All results below come from a machine-learned surrogate that estimates what the named method would give; none is a calculation or measurement. Some random noise has been added.

Result for an interstitial O atom bound to a vacancy decorated with two Mg on adjacent substitutional sites in silicon, ML-HSE06 level, capture energy (drop in energy on adding one neutral interstitial to the neutral cluster): 2.1 eV.
System: Ta at an interstitial site attached to the vacancy-dopant cluster GaV in silicon; functional: ML-HSE06; interstitial trapping energy (energy before capture minus energy after, neutral charge states throughout): 3.48 eV.
The short answer is that the ML-HSE06 pairwise binding energy for Ge with P occupying one Ge site sitting right next to Zr at an interstitial site (remark: all defects neutral) is 1.02 eV.
We consider the Zn_i defect attached to a complex of one vacancy and two Sb on adjoining lattice sites in silicon, for which the ML-HSE06 interstitial detachment energy (cost of moving the added interstitial far from the cluster, all species neutral) is about 4.6 eV.
The ML-HSE06 functional places the binding energy of the added interstitial for the complex formed when Ag at an interstitial site joins a dopant-vacancy complex of composition S4V in germanium (remark: all defects neutral) at about 1.9 eV.
System: SiGe (F-43m) containing an extra S atom between lattice sites and Zr at a site normally held by Si as nearest neighbours; functional: ML-HSE06; neutral complex binding energy: 1.9 eV.
For reference, the ML-HSE06 defect-defect binding energy for the 1NN complex of Be at a site normally held by Si with the Au_Si substitutional defect in SiGe (F-43m) (remark: all defects neutral) is 0.64 eV.
In ML-HSE06, the binding energy (separated minus paired, all defects neutral) associated with the nearest-neighbour configuration of substitutional Ti and an interstitial W atom in Ge (Fd-3m) is about 1.8 eV.
ML-HSE06 puts the pair stabilization energy (energy saved by combining two neutral defects into a neutral complex) for a single La atom replacing Ge and O on the Ge sublattice on neighbouring sites in SiGe, ordered as zinc blende (the real alloy is random) at 3.35 eV.
The total cluster binding energy obtained with ML-HSE06 for a cluster of three Be and one S substituted next to a vacancy in Ge (Fd-3m) (remark: all defects neutral) is 4.1 eV.
If you need the capture energy (drop in energy on adding one neutral interstitial to the neutral cluster) for silicon containing one Hf atom in an interstitial position attached to the B2V complex, ML-HSE06 gives about 4.7 eV.
